Estimated by a model fitted to DFT

wurtzite AlN (P63mc), Al vacancy with a single Fe atom replacing Al as its nearest neighbour by estimated HSE06 -> fixed-charge binding energy (q = -1) 0.38 eV
In0.5Ga0.5As, with In and Ga in alternate (001) planes (the real alloy is mostly random), Hf_In-Sb_In pair by estimated HSE06 -> fixed-charge binding energy (q = +3) -0.53 eV
anatase TiO2, nearest-neighbour configuration of a single Li interstitial and an interstitial F atom by ML-estimated HSE06 -> pair binding energy at total charge +1 0.18 eV
B4 ZnO, Na on Zn's site next to Re on Zn's site by ML-HSE06 -> binding energy, neutral complex from neutral partners 3.12 eV
MgO (Fm-3m), As_O with a neighbouring V_O in the +1 charge state, rock-salt by ML-r2SCAN -> migration barrier 3.2 eV
zinc-blende InP, phosphorus interstitial beside germanium on the indium site by ML-predicted HSE06 -> binding energy in the neutral charge state 1.18 eV
ZrN (Fm-3m), Nb_N–V_N complex, rock-salt by ML-estimated r2SCAN -> migration barrier 3.86 eV
monoclinic HfO2, Cd on Hf's site next to Sc on Hf's site by ML-HSE06 -> binding energy (attraction positive) for Cd_Hf(+1) + Sc_Hf(0) → Cd_Hf–Sc_Hf(+1) 0.68 eV
zircon-type HfSiO4, Lu_Hf substitutional defect adjacent to substitutional La on the Si site by ML-predicted HSE06 -> charge-conserving binding energy for La_Si(0) + Lu_Hf(-1) → La_Si–Lu_Hf(-1) 0.21 eV
Y2O3 (Ia-3), Cl interstitial in charge state -1, bixbyite by estimated r2SCAN -> diffusion barrier 1.57 eV
α-quartz SiO2, Re replacing a Si atom beside B at a Si site by estimated HSE06 -> energy lowering upon pairing, B_Si(0) + Re_Si(+2) → B_Si–Re_Si(+2) 1.74 eV
Si-I, interstitial fluorine atom neighboring an interstitial vanadium atom by estimated HSE06 -> complex binding energy (> 0 is attractive) for (F_{i}-vanadium_{i})• formed from F_{i}• + vanadium_{i}× 1.35 eV